{"formula": "ThNi6S8", "sg": "R-3, rhombohedral", "case": "point defect V_S^{×}, S-rich", "xc": "ML-r2SCAN+rVV10", "formation enthalpy [eV]": 2.57}
{"formula": "Ra2Zn3F10", "sg": "C2/m, monoclinic", "xc": "ML-r2SCAN", "valence-band hole effective mass [m_0]": 5.7}
{"formula": "molybdenum", "case": "dilute Mn solute", "xc": "ML-r2SCAN", "enthalpy of solution from the pure element [eV]": 0.24}
{"formula": "Si0.63Sc0.31Ta0.06O1.14N0.49 glass", "xc": "ML-r2SCAN", "remark": "a learned potential made the glass", "estimated electronic gap counting tail states [eV]": 3.09}
{"formula": "SbAlO4", "sg": "Pnma, orthorhombic", "case": "(010) face, from the bulk band edges", "xc": "ML-HSE06", "VBM depth below vacuum [eV]": 9.43}
{"formula": "TiCu9SnGeAu39", "sg": "P6_3mc, hexagonal", "xc": "ML-r2SCAN, quasi-harmonic to first order", "mean linear thermal expansion coefficient at 300 K from r2SCAN [ppm/°C]": 17.6}
{"formula": "In0.125Ga0.875As0.9375P0.0625/InAlP (In content 56.25%) heterojunction on InP(001)", "xc": "ML-HSE06 + spin-orbit coupling", "remark": "this method failed a lab check", "conduction band step from In0.125Ga0.875As0.9375P0.0625 to In0.5625Al0.4375P [eV]": 0.55}
{"formula": "Pd2HfRh2Ag", "sg": "P4/mmm, tetragonal", "xc": "ML-r2SCAN", "room-temperature resistivity [uOhm cm]": 12.9}
{"formula": "CsPtH3", "sg": "P2_1/m, monoclinic", "xc": "ML-HSE06", "estimated VBM–CBM gap [eV]": 2.63}
{"formula": "PbLu on amorphous HfO2", "xc": "ML-r2SCAN", "remark": "a learned potential made the glass", "unrelaxed work of separation [J/m2]": 2.57}
{"formula": "PrIrO3", "sg": "Pnma, orthorhombic", "case": "(201) face", "xc": "ML-r2SCAN", "remark": "4f levels left out", "VBM depth below vacuum [eV]": 4.31}
{"formula": "SrAu2InGa", "sg": "I-4m2", "xc": "ML-r2SCAN", "bulk modulus [GPa]": 70}
{"formula": "Si7C8S", "sg": "F-43m, cubic", "xc": "ML-r2SCAN", "rigidity modulus [GPa]": 186}
{"formula": "CsYTe2", "sg": "R-3m", "xc": "ML-r2SCAN", "estimated VBM–CBM gap [eV]": 1.62}
{"formula": "Sn2TiO6", "sg": "P2_1/c, monoclinic", "xc": "ML-evGW0", "estimated VBM–CBM gap [eV]": 4.30}
{"formula": "WB on ZnO(000-1)", "xc": "ML-r2SCAN with HSE06 band edges", "remark": "this method failed a lab check", "n-type Schottky barrier height [eV]": -0.19}